A fitted model's guesses for real and hypothetical materials.

We ran an ML model of the study of adsorption in HSE06+D4 (starting from r²SCAN's structures) on Zr6MgS8(100) (Fm-3m, No. 225) and found that its O adsorption energy (HSE06+D4) is -1.0 eV.
We ran ML-RPBE on Ni8Zn2As3(010) (Cmmm, No. 65) and found that its E_ads(H) from RPBE is -0.2 eV.
We ran ML-r2SCAN meta-GGA on Au3Ti10N9(0001) (P-3m1, No. 164) and found that its r²SCAN adsorption energy of CH3 is 0.9 eV.
When the (010) surface of W3RuB3 (Cmcm) is calculated with an ML model of the study of adsorption in HSE06 (starting from r²SCAN's structures), the H2O adsorption energy (HSE06) is -0.7 eV.
We ran an ML model of the study of adsorption in HSE06 (starting from r²SCAN's structures) on Co2TiAg(110) (Fm-3m, No. 225) and found that its DFT-HSE06 adsorption energy of atomic sulfur is -2.9 eV.
When the (0001) surface of Mg4SnB2 (P-3m1) is calculated with an ML model of the study of adsorption in HSE06+D4 (starting from r²SCAN's structures), the H adsorption energy (HSE06+D4) is -0.4 eV.
When MgZr3Cu4(001) (I4/mmm, No. 139) is calculated with ML-r2SCAN meta-GGA, the r²SCAN adsorption energy of NH3 is -1.1 eV.
We ran ML-r2SCAN meta-GGA on the (100) surface of AgAu14Ge (Amm2) and found that its r²SCAN adsorption energy of CH3 is 0.7 eV.